| formula | theory | remark | VBO (film relative to the substrate) [eV] |
|---|---|---|---|
| RbNdO2(0001) [R-3m]/AlSb(111)B [F-43m] stack, lattice match 2 | ML-r²SCAN+rVV10 with HSE06 band edges | 4f levels left out | -0.1 |
| ErNiSb(110) [F-43m]/Cu2HgSiTe4(001) [I-42m] stack | ML-r²SCAN+rVV10 with HSE06 band edges | 4f levels left out | 0.4 |
| La3TaO7(110) [Cmcm]/LuNbO4(010) [C2/c] stack | ML-r²SCAN+rVV10 with HSE06 band edges | - | 1.6 |
| Pnma GdScO3(100) on R3m GeTe(11-20) | ML-r²SCAN+rVV10 with HSE06 band edges | 4f levels left out | -3.4 |